potassium telluride (110) [Fm-3m] on top of magnesium sulfide (100) [Fm-3m]
functional: ML-r²SCAN+rVV10 with HSE06 band edges
valence offset (film less substrate): 0.7 eV

PZT 50/50 (110) [I4mm] [perovskite (100)] on top of barium sulfide (100) [Fm-3m]
functional: ML-r²SCAN+rVV10 with HSE06 band edges
valence offset (film less substrate): -0.7 eV

R-3m AgScO2(01-12) on Pnma Sb2S3(100)
functional: ML-r²SCAN+rVV10 with HSE06 band edges
valence offset (film less substrate): -0.7 eV

Pnma Sb2Se3(100) on P4/nmm LaSF(001)
functional: ML-r²SCAN+rVV10 with HSE06 band edges
valence offset (film less substrate): 1.1 eV

ruthenium monosilicide (100) [P2<sub>1</sub>3] on top of rubidium iodide (100) [Fm-3m], fit 2
functional: ML-r²SCAN+rVV10 with HSE06 band edges
valence offset (film less substrate): 2.3 eV

scandium oxysulfide (0001) [P6<sub>3</sub>/mmc] on top of GST124(0001) [R-3m]
functional: ML-r²SCAN+rVV10 with HSE06 band edges
valence offset (film less substrate): -1.2 eV

4H silicon carbide (11-20) on top of aluminum carbide (0001) [R-3m]
functional: ML-r²SCAN+rVV10 with HSE06 band edges
valence offset (film less substrate): 0.0 eV

potassium nickel trifluoride (110) [Pm-3m] on top of gallium arsenide (110) [F-43m]
functional: ML-r²SCAN+rVV10 with HSE06 band edges
valence offset (film less substrate): -4.2 eV

beryllium carbide (111) [Fm-3m] on top of gallium antimonide (111)A [F-43m]
functional: ML-r²SCAN+rVV10 with HSE06 band edges
valence offset (film less substrate): -0.7 eV

Ba<sub>5</sub>Sb<sub>4</sub>(100) [Cmce] on top of HgCdTe<sub>2</sub>(100) [P-4m2] [zincblende (110)]
functional: ML-r²SCAN+rVV10 with HSE06 band edges
valence offset (film less substrate): 0.3 eV

SrMg<sub>2</sub>N<sub>2</sub>(10-11) [P-3m1] on top of germanium monosulfide (100) [Pnma]
functional: ML-r²SCAN+rVV10 with HSE06 band edges
valence offset (film less substrate): -0.1 eV

Cu<sub>2</sub>HgSiS<sub>4</sub>(010) [Pmn2<sub>1</sub>] on top of Bi<sub>2</sub>GeTe<sub>4</sub>(0001) [R-3m]
functional: ML-r²SCAN+rVV10 with HSE06 band edges
valence offset (film less substrate): -0.7 eV

cadmium selenide (10-10) [P6<sub>3</sub>mc] on top of calcium pyrovanadate (100) [P-1], fit 2
functional: ML-r²SCAN+rVV10 with HSE06 band edges
valence offset (film less substrate): 2.6 eV

LiRhO<sub>2</sub>(0001) [R-3m] on top of cobalt(II) fluoride (100) [P4<sub>2</sub>/mnm]
functional: ML-r²SCAN+rVV10 with HSE06 band edges
valence offset (film less substrate): 2.5 eV

R3m InSe(0001) on R-3m Sb2Te2Se(0001)
functional: ML-r²SCAN+rVV10 with HSE06 band edges
valence offset (film less substrate): -0.8 eV

carbon(110) [Fd-3m] on top of manganese dioxide (100) [P4<sub>2</sub>/mnm]
functional: ML-r²SCAN+rVV10 with HSE06 band edges
valence offset (film less substrate): 0.4 eV